BaLaAg2 (Pmn21) was studied in ML-r²SCAN, where its average interband ε₂ between 800 and 2500 nm equals 34.8.